Approximate values from a learned model for real and hypothetical materials (not simulated directly).

(11-21) AlBi11Sb2 surface [P-3m1, No. 164]
functional: ML-r2SCAN+rVV10
work function Φ: 4.17 eV